These calculated values have been blurred a little, so none is exact

α-quartz SiO2, nearest-neighbour configuration of an extra Cu atom between lattice sites and a single S atom replacing O | approximate HSE06 | neutral binding energy: 0.39 eV
α-Al2O3 [R-3c], C_Al-Ga_Al complex | approximate HSE06 (remark: C_Al–Ga_Al(-5) can rearrange into a lower defect; C_Al–Ga_Al(-5) has rearranged away from the named sites; the host may rearrange around C_Al–Ga_Al(-5); some electrons of C_Al–Ga_Al(-5) may be the host's own; C_Al–Ga_Al(-5) may not be converged; the host may rearrange around C_Al(-3); some electrons of Ga_Al(-2) may be the host's own) | complex binding energy, C_Al(-3) + Ga_Al(-2) → C_Al–Ga_Al(-5): 1.3 eV